Within ML-hybrid DFT (HSE06), trigonal ordered Mg0.8Cd0.2O [P3m1, trigonal] is found to have a high-frequency relative permittivity of 3.20. Within ML-DFT (r2SCAN), tetragonal Zn2SiS4 [I-42m, tetragonal] is found to have a r2SCAN high-frequency relative permittivity of 5.05. Within ML-hybrid DFT (HSE06), hexagonal Sr5(AsO4)3Cl [P6_3/m, hexagonal] is found to have a high-frequency relative permittivity of 2.87. monoclinic Li2U2Sn2Te2O15 [C2/m, monoclinic] was studied in ML-hybrid DFT (HSE06), where its high-frequency relative permittivity equals 4.13. orthorhombic Mg3Al2Cd2Po4Se4 [Cmm2, orthorhombic] was studied in ML-DFT (r2SCAN), where its r2SCAN high-frequency relative permittivity equals 6.50. Within ML-r2SCAN+U and HSE06, tetragonal TbMnO4 [I4_1/amd, tetragonal] is found to have a high-frequency relative permittivity of 4.09. Within ML-DFT (r2SCAN), AuIn5Te8 [C2] is found to have a r2SCAN high-frequency relative permittivity of 10.7. Within ML-r2SCAN+U and HSE06, monoclinic Ti2O(AsO3) [P2_1/c, monoclinic] is found to have a high-frequency relative permittivity of 5.44.